Estimates, from a fitted model

In what follows, the ML-estimated Debye temperature of Ba₆Hg₃SiMo₃ is taken as 130 K.
As discussed, the ML-estimated Debye temperature θ_D of Nb₀.₉Hf₀.₁ is 246 K.